Estimates, from a fitted model

For each compound: ML-estimated transverse sound velocity [km/s]; ML-estimated maximum zone-centre phonon frequency [wavenumbers]; ML-estimated hardness [HV]
Ba0.92Ni4Sb3.29Sn8.71, 2.3 210 458
ordered Sr0.5Ca0.5As, 2.6 250 293
BaH4SO6, 2.0 2900 115
zinc titanium nitride (ZnTiN2), 3.6 770 1074
Zn20Cu2Nd, 2.7 260 527
Fe2CuMoSO10, 2.7 1200 484
ZnInAgSe3, 1.8 240 163
SrFe2Cd10, 1.9 200 267
P-3m1 Sr(HSe)2, 1.7 2700 111
Cs0.3Li0.7Cl, 2.0 290 41.2
Os2NiSi, 2.6 380 1061
Zn0.12Mg1.88Si0.44Sn0.55Bi0.01, 3.4 290 391
P-3m1 Mg2.99La0.01Sb2, 2.0 250 64
Fe1.8Co0.2Se3, 2.1 290 291
Cr0.06Y0.94S, 3.2 310 482
MoH6, 2.5 2300 244
Ag0.99Se0.01, 1.7 170 112
Co2Sn3Se3, 2.7 280 420
Y3In3Ga8O21, 3.4 730 1070
SiO1.94Se0.06, 3.9 1200 1022
ordered CaSn0.5Si0.5P2, 2.8 490 547
LaCoGe2, 2.6 260 463
Zn0.74Fe0.126Mn0.054Mg0.08Al1.99O4, 4.8 810 1342
Dy3ScC, 2.4 380 236
P4/mbm Nd2NiGe2, 2.5 230 497
RbGd(FeAs)4, 2.3 300 438
S5Ag3SiCr, 2.0 560 225
EuFeNiAs2, 2.2 260 408
C3Fe4Sc9Si2Zr, 3.8 520 922
Mn0.96Al0.04, 3.2 350 649
tungsten dibromide dioxide (WO2Br2) (Pmc2_1), 1.7 960 252
ordered Sn0.25Si0.75Te, 1.7 360 154